# A fitted model's guesses for materials that may not exist (not calculations)

ML-r2SCAN meta-GGA gives the (1 1 1) facet of Pd₂Te in I4/mmm, tetragonal an E_surf of 0.57 J/m².
ML-r2SCAN meta-GGA gives the (1 0 3) facet of Nd₃As₂Te in Immm, orthorhombic an E_surf of 0.60 J/m².
ML-r2SCAN+rVV10 gives the (1 1 0) facet of GeNTe in Cm, monoclinic an E_surf of 0.24 J/m².
ML-r2SCAN meta-GGA predicts that the (2 1 1) facet of ordered V₃Sb₀.₅P₀.₅ in F4₁32, cubic has an E_surf of 2.37 J/m².
ML-r2SCAN meta-GGA gives the (1 1 0) facet of Nb₃Ti₄ in I4/mmm, tetragonal an E_surf of 1.98 J/m².
ML-r2SCAN meta-GGA predicts that the (0 0 1) facet of AlZnAu₄ in Amm2, orthorhombic has an E_surf of 0.86 J/m².
ML-GGA-PBEsol gives the (02-21) facet of Au₅Sn₂In₂Pa₂Sr₈ in P3m1, trigonal an E_surf of 0.74 J/m².
ML-r2SCAN+rVV10 gives the (121) surface of V4S3I2 in Pnma an E_surf of 0.68 J/m².
ML-r2SCAN meta-GGA predicts that the (010) surface of Ca8Au2Zn in Cm has an E_surf of 0.59 J/m².
ML-GGA-PBEsol gives the (10-10) facet of NbS in P-6m2, hexagonal an E_surf of 1.40 J/m².
ML-r2SCAN meta-GGA gives the (010) surface of Mg16PdAl12 in Cm an E_surf of 0.82 J/m².
ML-r2SCAN meta-GGA gives the (0 0 1) facet of Al₃YLa₁₂ in P4/mmm, tetragonal an E_surf of 0.81 J/m².
ML-r2SCAN meta-GGA predicts that the (20-21) surface of NbN in P63/mmc has an E_surf of 2.43 J/m².
ML-r2SCAN meta-GGA predicts that the (0001) facet of Nb₄LiS₈ in R3m, rhombohedral has an E_surf of 0.15 J/m².
ML-r2SCAN+rVV10 gives the (1 1 1) facet of HgLiI₂ in I-42d, tetragonal an E_surf of 0.19 J/m².
ML-r2SCAN meta-GGA predicts that the (001) surface of Ra15Sc2Al4ZnGa2 in I4/mmm has an E_surf of 0.33 J/m².
ML-r2SCAN meta-GGA gives the (2 0 1) facet of PtPdTa₆ in Pm-3, cubic an E_surf of 2.82 J/m².
ML-r2SCAN meta-GGA predicts that the (1 1 0) facet of CsMgCl₃·6H₂O in C2/c, monoclinic has an E_surf of 0.19 J/m².
ML-GGA-PBEsol gives the (2 2 1) facet of PtGa₆Ge in Pm-3, cubic an E_surf of 0.83 J/m².
ML-r2SCAN meta-GGA predicts that the (20-23) facet of Si₂TaO₂N in P3₁21, trigonal has an E_surf of 1.43 J/m².
ML-r2SCAN meta-GGA gives the (0 0 1) facet of Pt₃Zn₃Mg₂ in Pmmm, orthorhombic an E_surf of 1.23 J/m².
ML-r2SCAN meta-GGA predicts that the (11-20) facet of RhKSeS in R3m, rhombohedral has an E_surf of 0.75 J/m².
ML-r2SCAN meta-GGA predicts that the (1 0 0) facet of CuSeO₄ in Pnma, orthorhombic has an E_surf of 0.50 J/m².
ML-r2SCAN meta-GGA gives the (11-20) surface of Ga4Ni5PdAu2 in P-62m an E_surf of 1.45 J/m².
ML-r2SCAN meta-GGA gives the (411) surface of La4PdGa12 in Im-3m an E_surf of 1.00 J/m².
ML-r2SCAN+U gives the (1 0 -1) facet of Bi₄Ca₃Sr₃Ba₆O₁₈ in P2/m, monoclinic an E_surf of 0.58 J/m².
ML-r2SCAN meta-GGA predicts that the (11-20) facet of RhAl₇Ag₈O₁₆ in R-3m, rhombohedral has an E_surf of 1.38 J/m².
ML-r2SCAN+U+rVV10 predicts that the (0 1 3) facet of PuKRb₂O₅ in Immm, orthorhombic has an E_surf of 0.54 J/m².
ML-r2SCAN meta-GGA predicts that the (1 0 7) facet of Al₆Zn₂Co in I4/mmm, tetragonal has an E_surf of 1.20 J/m².
ML-r2SCAN+rVV10 gives the (1 0 0) facet of Sc₃AsS₆ in P2₁/m, monoclinic an E_surf of 0.46 J/m².
ML-r2SCAN meta-GGA predicts that the (1 0 0) facet of Ta₄Co₃CsO₁₂ in Im-3, cubic has an E_surf of 0.90 J/m².
ML-r2SCAN+rVV10 gives the (11-20) facet of Bi₂CuCs₅ in R-3m, rhombohedral an E_surf of 0.26 J/m².